Estimates for ideal, clean interfaces

We ran ML-predicted r2SCAN+rVV10 on an AuCu3-type TmIn3 (110)/orthorhombic calcium bromide (110) junction (remark: this method failed a lab check: work of separation) and found that its work of interfacial separation is 0.58 J/m2.
We ran ML-predicted r2SCAN+rVV10 on a cubic SrPd2 (111)/cubic sodium chloride (100) junction (remark: this method failed a lab check: work of separation) and found that its work of interfacial separation is 0.46 J/m2.
We ran ML-predicted r2SCAN+rVV10 on a hexagonal molybdenum monocarbide (11-20)/hexagonal zirconium (0001) junction and found that its work of interfacial separation is 4.7 J/m2.
When a tetragonal CuAu (110)/hexagonal LaZn5 (0001) junction is calculated with ML-predicted r2SCAN+rVV10, the work of interfacial separation is 2.91 J/m2.